Machine-learning estimates, not calculations

estimated r2SCAN+rVV10 gives an YZn (111)/Na3OCl (100) stack (remark: this method failed a lab check: work of separation) an ideal work of separation of 1.94 J/m^2.
estimated r2SCAN+rVV10 predicts that the CuZn (110)–TaN (11−20) (ε-TaN structure) interface (remark: this method has passed no lab check, and failed one on pairs that react) has an ideal work of separation of 1.86 J/m^2.
estimated r2SCAN+rVV10 gives a NdZn (110)/Ta5Si3 (110) stack an ideal work of separation of 3.15 J/m^2.
estimated r2SCAN+rVV10 gives Fm-3m Ag(100) on Fm-3m HfB12(100) an ideal work of separation of 2.12 J/m^2.
estimated r2SCAN+rVV10 gives a DyH2 (110)/fcc Co (100) stack an ideal work of separation of 2.32 J/m^2.
estimated r2SCAN+rVV10 predicts that Fm-3m Cu(100) on P42/mnm IrO2(100) has an ideal work of separation of 2.57 J/m^2.
estimated r2SCAN+rVV10 predicts that I41md TaAs(101) on P6/mmm YCu5(11-21) has an ideal work of separation of 2.84 J/m^2.
estimated r2SCAN+rVV10 gives a Zr5Te6 (10-11)/CoAl (110) stack an ideal work of separation of 1.28 J/m^2.
estimated r2SCAN+rVV10 gives I-42d CuInTe2(110) on F-43m GaN(110) an ideal work of separation of 1.06 J/m^2.
estimated r2SCAN+rVV10 predicts that Pbcn FeAl3Si2(001) on I-42d CuInTe2(001) (remark: this method failed a lab check: work of separation) has an ideal work of separation of 1.82 J/m^2.
estimated r2SCAN+rVV10 gives a CaPtO3 (011)/K3Sb (10-11) stack an ideal work of separation of 1.35 J/m^2.
estimated r2SCAN+rVV10 gives R-3c Zr3O(0001) on P-62m Pd2Ge(11-21) an ideal work of separation of 3.83 J/m^2.